Machine-learning estimates, not calculations

4H-SiC, platinum on the silicon site beside a Be_Si substitution
functional: estimated HSE06
remark: shallow levels aren't counted
transition level for -2/-3 relative to the VBM: 2.32 eV

monoclinic HfO2 (space group P21/c), fluorine substituting for oxygen paired with an extra, interstitial copper atom
functional: ML-estimated HSE06
remark: shallow levels aren't counted
+3/+2 level relative to the VBM: 2.07 eV